Predictions of a model fitted to DFT for possibly hypothetical materials.

Crystal & Space group & System & Theory & Remark & Result \\
\hline
ZnBa₃₅O₃₆ & Cm, monoclinic & - & ML-r2SCAN meta-GGA & - & electronic dielectric permittivity εel (r2SCAN meta-GGA) 3.88 \\
(201)-oriented Y₃Se₄ surface & Cmmm, orthorhombic & - & ML-r2SCAN meta-GGA & - & vacuum work function 3.31 eV \\
Cu₂SrSiS₄ & I222, orthorhombic & - & ML-r2SCAN+rVV10 & - & electron band mass 0.40 m0 \\
Si₀.₄₀₆₂₅Ge₀.₅₉₃₇₅/Al₀.₆₈₇₅Ga₀.₃₁₂₅As heterostructure, pseudomorphic on Ge(001) & - & - & ML-HSE06 + spin-orbit coupling & this method failed a lab check & barrier height for electrons going from Si₀.₄₀₆₂₅Ge₀.₅₉₃₇₅ to Al₀.₆₈₇₅Ga₀.₃₁₂₅As 0.34 eV \\
α-Sr & - & migration of the Sr interstitial, path: the easiest & ML-r2SCAN on a learned potential's paths & - & Em 0.03 eV \\
Gd3VO7 & Amm2 & - & ML-HSE06 hybrid DFT & - & estimated bandgap 3.60 eV \\
PdMgTeO₆ & P4₂nm, tetragonal & - & ML-r2SCAN meta-GGA & - & effective mass of holes 3.5 m0 \\
Sn₂Mg₃O₇ & Cmc2₁, orthorhombic & neutral O-site vacancy (VO), at the O-rich extreme & ML-r2SCAN meta-GGA & - & formation enthalpy 4.62 eV \\
C12H9BrClN3O3 & Cc & (11-2) surface, from the bulk band edges & ML-HSE06 hybrid DFT & - & IP 6.32 eV \\
(101̄)-oriented Ti₂ZrN₄ surface & C2/m, monoclinic & - & an ML model of the study of adsorption in HSE06 (starting from r2SCAN's structures) & - & HSE06-calculated hydrogen adsorption energy ΔE_H -0.74 eV \\
(001)-oriented Ag₅ScSr₂Te₆ surface & C2/m, monoclinic & - & ML-r2SCAN meta-GGA & - & specific surface energy 0.34 J m⁻² \\
Sr₂BaAs₆F₃₆ & R3m, rhombohedral & - & ML-r2SCAN and r2SCAN+rVV10 & - & high-frequency dielectric constant 1.94 \\
MnAl10Fe5Ni2Pt & R3m & - & ML-r2SCAN meta-GGA & - & unscreened plasma frequency 3.04 eV \\
amorphous Ge56Te30Se14 & - & - & ML-r2SCAN meta-GGA & a learned potential made the glass & static dielectric constant 27.5 \\
(110)-oriented In₆La₆Sr₂Ba surface & Fmm2, orthorhombic & - & ML-r2SCAN meta-GGA & - & vacuum work function 2.88 eV \\
(001)-oriented NiCaGeO₄ surface & P4₁22, tetragonal & - & an ML model of the study of adsorption in HSE06 (starting from r2SCAN's structures) & - & adsorption energy E_ads of OH calculated with the HSE06 hybrid functional 0.94 eV \\
amorphous SiO₂/HfO₂ with a mixed-oxide dipole layer (75% Sm, 25% Sr) & - & - & ML-r2SCAN meta-GGA & a learned potential made the glass; this method failed a lab check; the HfO2 is largely crystalline & Vth shift -0.714 V \\
Ccce AuSn₄(010) on top of Pnma IrGe(001) & - & - & ML-r2SCAN+rVV10 & this method failed a lab check & work of separation 1.76 J m⁻² \\
Nb₂AgS₄ & P3m1, trigonal & - & ML-r2SCAN+rVV10 & - & K0 66 GPa \\
(011̄2)-oriented Sc₃B₃N surface & P3̄m1, trigonal & - & ML-r2SCAN meta-GGA & - & vacuum work function 3.33 eV \\
Fe24SiNi3Pd9Rh2 & Pmmn & - & ML-r2SCAN meta-GGA & - & unscreened plasma frequency 4.44 eV \\
Ga₂SrAs₂ & P2/m, monoclinic & C substitutional on As (CAs) & ML-HSE06 hybrid DFT & further charges may be stable & (0/1-) level relative to the valence band maximum 0.01 eV \\
In₅LiLaSr₅O₁₂ & P2₁/m, monoclinic & - & ML-r2SCAN meta-GGA & - & ΔEf -2.37 eV atom⁻¹ \\
amorphous SiO₂/HfO₂ with a mixed-oxide dipole layer (75% Sc, 25% Ce) & - & - & ML-r2SCAN meta-GGA & a learned potential made the glass; this method failed a lab check; the HfO2 is largely crystalline & Vth shift -0.304 V \\